Predictions of a model fitted to DFT for possibly hypothetical materials (not first-principles results)

Cs₃HTe₂ (P2₁/c, #14) / ML-r²SCAN+rVV10 / splitting of the top two valence bands: 0.002 eV
LiKF₂ (C2/c, #15) / ML-r2SCAN / splitting of the top two valence bands: 0.001 eV
Ge₃CaCoN₃ (R3̄, #148) / ML-r2SCAN / splitting of the top two valence bands: 0.163 eV
PuBaRb₂O₆ (Fm3̄m, #225) / ML-r2SCAN / splitting of the top two valence bands: 0.000 eV